ML estimates for possibly hypothetical materials (not simulated directly)

With ML-HSE, we obtain for Tb2BiO (P4/nmm) (remark: 4f levels left out) a predicted band gap of 0.00 eV.
With ML-HSE, we obtain for Sr5Ga6O14 (P2_1/c, no. 14) a predicted band gap of 4.74 eV.
With ML-HSE, we obtain for CsRhH2 (Cmcm, no. 63) a predicted band gap of 1.16 eV.
Calculations on SrAuH3 (C2/c) with ML-DD-r2SCANH with spin-orbit coupling yield a predicted band gap of 2.73 eV.
With ML-HSE, we obtain for K4InSn2Bi (C2/c, no. 15) a predicted band gap of 0.80 eV.
Calculations on Cs2CaNiF6 (Cm) with ML-HSE yield a predicted band gap of 6.41 eV.
Calculations on K3Si5F12 (Cc) with ML-GW (G₀W₀@HSE06) yield a predicted band gap of 5.33 eV.
With ML-HSE, we obtain for Ba7Au4C (C2/m, no. 12) a predicted band gap of 0.00 eV.
With ML-HSE, we obtain for SrV6O11 (Cmcm, no. 63) a predicted band gap of 1.23 eV.
With ML-DD-r2SCANH with spin-orbit coupling, we obtain for Zr11N16 (I-43d) a predicted band gap of 1.08 eV.
Calculations on CsNaF2 (P4/nmm) with ML-HSE yield a predicted band gap of 7.74 eV.
Calculations on Na2CuSiP2 (Ibam) with ML-HSE yield a predicted band gap of 0.80 eV.